Estimated by a model fitted to DFT

Pm-3m HoTl(111)/P-3m1 SrMg2As2(0001) interface / surrogate r2SCAN+rVV10 (remark: this method failed a lab check: work of separation) / work of separation 1.3 J/m²
Fm-3m Ni(110)/P2_13 FeSi(100) interface / surrogate r2SCAN+rVV10 (remark: this method failed a lab check: work of separation) / work of separation 3.93 J/m²
Pnma ZrGe(110)/P6_3/mmc La(0001) interface / surrogate r2SCAN+rVV10 / work of separation 2.25 J/m²
P4/nmm TaMoN(001) on R-3m Tl2O(0001) / surrogate r2SCAN+rVV10 (remark: this method failed a lab check: work of separation) / work of separation 0.97 J/m²
WC-ended W2C(110)/Ni(001) interface / surrogate r2SCAN+rVV10 (remark: this method has passed no lab check, and failed one on pairs that react) / work of separation 4.37 J/m²
Fm-3m NbN(100)/Pnma Pt2Ge3(100) interface / surrogate r2SCAN+rVV10 / work of separation 1.87 J/m²
I4/mmm NbPd3(001)/P6_3/mmc TlInS2(10-12) interface / surrogate r2SCAN+rVV10 (remark: this method failed a lab check: work of separation) / work of separation 2.4 J/m²
Pa-3 PdAs2(110)/P6_3/m Nb3S4(10-10) interface / surrogate r2SCAN+rVV10 / work of separation 1.43 J/m²
I4_1/amd WB(001)/R-3m KNdS2(10-11) interface / surrogate r2SCAN+rVV10 (remark: this method failed a lab check: work of separation) / work of separation 0.56 J/m²
P4_2/mnm TaO2(110)/P-3m1 Ge2As2Te5(0001) interface / surrogate r2SCAN+rVV10 (remark: this method failed a lab check: work of separation) / work of separation 0.71 J/m²
Cmc2_1 Ge2ON2(010)/P6_3/mmc MoTe2(0001) interface / surrogate r2SCAN+rVV10 / work of separation 0.29 J/m²
P-62m TaN(10-10)/C2/m CuAl(11-2) interface / surrogate r2SCAN+rVV10 / work of separation 3.37 J/m²
P-3m1 PtSe2(0001)/F-43m CuCl(111)A interface / surrogate r2SCAN+rVV10 (remark: this method failed a lab check: work of separation) / work of separation 0.28 J/m²
P-62m TaN(10-10)/Pm-3m ScAl3(111) interface / surrogate r2SCAN+rVV10 / work of separation 4.21 J/m²
Fm-3m Mg2Sn(110)/F-43m ScAuSn(100) interface / surrogate r2SCAN+rVV10 / work of separation 1.46 J/m²
Fm-3m Co2MnSi(111)/I4/mcm TlInSe2(211) interface / surrogate r2SCAN+rVV10 (remark: this method failed a lab check: work of separation) / work of separation 1.87 J/m²